Estimated by a model fitted to DFT

* film of ThNi2(10-11) on MgSe(100): ML-estimated r²SCAN+rVV10 (remark: this method failed a lab check: work of separation) work of separation 1.22 J/m²
* F-43m NiMnSb(111) on Pm-3m FeNi3(100): ML-estimated r²SCAN+rVV10 work of separation 4.06 J/m²
* film of Ta3B2(100) on Cd(10-10): ML-estimated r²SCAN+rVV10 work of separation 2.49 J/m²
* RuAl(110) coating on fluorite-structured BaF2(110): ML-estimated r²SCAN+rVV10 (remark: this method failed a lab check: a work of adhesion's change between two substrates) work of separation 0.41 J/m²
* Pm-3n V3Si(100) on P63/mmc Pt2Si3(0001): ML-estimated r²SCAN+rVV10 work of separation 3.79 J/m²
* Fm-3m TbTe(100) on Pca21 PtGeSe(010): ML-estimated r²SCAN+rVV10 (remark: this method failed a lab check: work of separation) work of separation 1.3 J/m²
* film of Cr2O3(01-12) on LaRhO3(110): ML-estimated r²SCAN+rVV10 work of separation 2.12 J/m²
* film of Pt(111) on NbSb2(10-1): ML-estimated r²SCAN+rVV10 work of separation 2.39 J/m²
* Bi(0001) coating on olivine-structured BeAl2O4(101): ML-estimated r²SCAN+rVV10 (remark: this method failed a lab check: a work of adhesion's change between two substrates) work of separation 0.46 J/m²
* film of Y2BiO2(001) on Cu2CdSnS4(001): ML-estimated r²SCAN+rVV10 (remark: this method failed a lab check: work of separation) work of separation 2.48 J/m²
* film of Ti3AlC(100) on Pt2Ge3(100): ML-estimated r²SCAN+rVV10 work of separation 3.66 J/m²
* film of Ba2ZrO4(001) on NaMgAs(101): ML-estimated r²SCAN+rVV10 work of separation 1.38 J/m²
* film of MgAu(111) on WS2(0001): ML-estimated r²SCAN+rVV10 (remark: this method failed a lab check: work of separation) work of separation 0.74 J/m²
* film of Ti3InN(100) on NdSe2(100): ML-estimated r²SCAN+rVV10 (remark: this method failed a lab check: work of separation) work of separation 2.35 J/m²
* film of BaAgSb(0001) on LaSeF(0001): ML-estimated r²SCAN+rVV10 work of separation 0.89 J/m²
* film of TaB(001) on Bi(0001): ML-estimated r²SCAN+rVV10 work of separation 1.64 J/m²